Neural-network predictions for real and hypothetical materials (not simulated directly):

the monoclinic Ba6Hf10N7 (5 1 -1) surface in C2, no. 5 was studied in ML-DFT (r2SCAN), where its work function equals 2.57 eV.
P-6m2 MoC(10-10) on Pbam Ca2SnO4(010) was studied in ML-r²SCAN+rVV10 with HSE06 band edges (remark: this method failed a lab check), where its electron barrier equals 1.01 eV.
A Cl_Se center in orthorhombic CsKSe2 in Pmc21, no. 26 was studied in ML-r²SCAN with HSE06 band edges (remark: further charges may be stable), where its transition level above valence band (+1/0) equals 0.54 eV.
the hexagonal ZrTa2 (10-12) surface in P63/mmc, no. 194 was studied in ML-DFT (r2SCAN), where its work function equals 3.67 eV.